Approximate values from a learned model

ML-r2SCAN run on tetragonal Ca4 F6 O1 [P42/nmc], at 300 K finished: lattice thermal conductivity in 100 nm grains = 4.2 W/(m K)
ML-r2SCAN run on hexagonal Ag1 Dy3 Ge1 S7 [P63], at 300 K finished: lattice thermal conductivity in 100 nm grains = 1.1 W/(m K)
ML-r2SCAN run on V2Ni3PbS9 [Pbam], at 300 K finished: lattice thermal conductivity in 100 nm grains = 1.6 W/(m K)
ML-r2SCAN+U run on rhombohedral Mg2 O6 Sr1 Te1 [R3], at 300 K finished: lattice thermal conductivity in 100 nm grains = 3.2 W/(m K)
ML-r2SCAN run on monoclinic Al3 Bi1 Cd4 O15 Pa2 [P21], at 300 K finished: lattice thermal conductivity in 100 nm grains = 1.5 W/(m K)
ML-r2SCAN+rVV10 run on Sr3TaAs3O [Pnma], at 300 K finished: lattice thermal conductivity in 100 nm grains = 2.2 W/(m K)
ML-r2SCAN+rVV10 run on LaOBr [R-3m], at 300 K finished: lattice thermal conductivity in 100 nm grains = 5 W/(m K)
ML-r2SCAN+U run on hexagonal F6 Si1 Tl2 [P63mc], at 300 K finished: lattice thermal conductivity in 100 nm grains = 0.6 W/(m K)
ML-r2SCAN run on trigonal Ca3 S2 Se1 [P-3m1], at 300 K finished: lattice thermal conductivity in 100 nm grains = 7 W/(m K)
ML-r2SCAN+U run on orthorhombic Ag1 Cr1 O4 Pt1 [Pnma], at 300 K finished: lattice thermal conductivity in 100 nm grains = 7 W/(m K)
ML-r2SCAN+rVV10 run on rhombohedral Ge1 In1 Se3 [R-3], at 300 K finished: lattice thermal conductivity in 100 nm grains = 2.0 W/(m K)
ML-r2SCAN+rVV10 run on trigonal Ba1 Bi2 Mg2 [P-3m1], at 300 K finished: lattice thermal conductivity in 100 nm grains = 4.2 W/(m K)